| formula | space group | system | functional | remark | result |
|---|---|---|---|---|---|
| Mo3Ca2O8 (10-11) | R-3m | from the bulk band edges | ML-r²SCAN+U | - | VBM depth below vacuum 4.55 eV |
| Sc5Mg4Rh | P4/mmm | - | ML-r²SCAN | - | elastic shear modulus 30.2 GPa |
| HfSiO4 covered by CoTa | - | - | ML-r²SCAN | a learned potential made the glass; this method failed a lab check | effective work function (EWF) 4.19 eV |
| NbGe | P63/mmc | (10-10) surface | an ML model of the study of adsorption in HSE06 (starting from r²SCAN's structures) | - | E_ads(S) from HSE06 -1.97 eV |
| Ba3Rh(CN)3 (0001) | P63/m | from the bulk band edges | ML-r²SCAN | - | VBM depth below vacuum 2.17 eV |
| Fr3RhBr6 | C2/m | - | ML-HSE | - | predicted band gap 3.04 eV |
| YSc3Al8 | R3m | - | ML-r²SCAN | - | predicted band gap 0.00 eV |
| lutetium niobate | I41/a | Mg_Lu defect | ML-HSE | further charges may be stable | acceptor ionization energy (0/-) 0.61 eV |
| Na6ZnF8 | Fm-3m | V_F defect | ML-HSE | further charges may be stable | acceptor ionization energy (0/-) 6.48 eV |
| L-Mg2NF | - | O_N defect, under the most favorable growth conditions for the defect | ML-r²SCAN with HSE06 band edges | further charges may be stable | defect formation enthalpy with the Fermi energy at midgap 0.09 eV |
| magnesium hexafluorostannate | Fm-3m | H_i defect, under the most favorable growth conditions for the defect | ML-r²SCAN with HSE06 band edges | further charges may be stable | defect formation enthalpy with the Fermi energy at midgap 0.38 eV |
| lithium zirconium phosphate | I41/a | T/K = 300 | ML-r²SCAN | - | isotopically pure κ_ph 4.0 W/mK |
| Mg3Zn2HgSe6 | P3 | interstitial Hg diffusion, ion charge: 2, path: the easiest | ML-r²SCAN+rVV10 on a learned potential's paths | - | migration barrier 0.49 eV |
| WPt2 | Immm | (110) surface | an ML model of the study of adsorption in HSE06 (starting from r²SCAN's structures) | - | HSE06 adsorption energy of CH3 0.36 eV |
| Sc8ZrC6 | R-3 | - | ML-r²SCAN | - | r2SCAN plasma frequency 1.74 eV |
| Pnma Rb2ZnCl4(011) on Fm-3m CeO2(110), fit 2 | - | - | ML-r²SCAN+rVV10 with HSE06 band edges | - | VBM of Rb2ZnCl4 relative to CeO2 -1.02 eV |
| calcium zirconate (1 0 0) | Pnma | from the bulk band edges | ML-HSE | - | VBM depth below vacuum 7.43 eV |
| MgAs2O6 (0 1 0) | Cmcm | from the bulk band edges | ML-HSE | - | VBM depth below vacuum 9.68 eV |
| LaAgIn | Pnma | - | ML-r²SCAN | - | plasma frequency 2.72 eV |
| SrTi3Ge2Rh10 | Pmmm | - | ML-GGA-PBEsol | - | ρ(300 K) 31.1 μΩ-cm |
| a-(MgO)0.681(SiO2)0.22(Al2O3)0.099 | - | - | ML-r²SCAN with HSE06's shift | a learned potential made the glass; this method failed a lab check | predicted optical band gap E_g from the Tauc plot 5.09 eV |
| a-(ZrO2)0.494(TiO2)0.356(Lu2O3)0.149 | - | - | ML-r²SCAN | a learned potential made the glass | ε_s 22.1 |
| WMo7Se16 (1 1 -2) | Cm | - | ML-r²SCAN+rVV10 | - | E_surf 1.11 J/m^2 |
| Be2CoPtS | I4mm | - | ML-r²SCAN | - | elastic shear modulus 53 GPa |
| Ca3TeO6 | P21/c | C on O's site | ML-r²SCAN with HSE06 band edges | further charges may be stable | acceptor ionization energy (0/-) 3.78 eV |
| amorphous Si83B17 oxynitride with 31% N | - | - | ML-r²SCAN with HSE06's shift | a learned potential made the glass; this method failed a lab check | predicted optical band gap E_g from the Tauc plot 5.45 eV |
| interface of SrSnO3 with SrHfO3, strained to BiSc0.25In0.75O3 (001) | - | - | an ML model of a dielectric-dependent hybrid + SOC | this method failed a lab check | VBM of SrSnO3 relative to SrHfO3 -0.12 eV |
| zinc phosphate (1 0 0) | P21/c | - | ML-r²SCAN | - | E_surf 0.60 J/m^2 |
| Sb4InO8 | C2/m | - | ML-HSE | - | predicted band gap 0.71 eV |
| Ba3Ca3Pd2N6O6 | Cm | T/K = 300 | ML-r²SCAN | - | isotopically pure κ_ph 1.46 W/mK |
| Li2HgSiO4 (1 2 0) | Pmn21 | - | ML-r²SCAN | - | VBM depth below vacuum 6.08 eV |
| Ba3Ho4Hf2S9 | P-3m1 | - | ML-r²SCAN | 4f levels left out | predicted band gap 0.00 eV |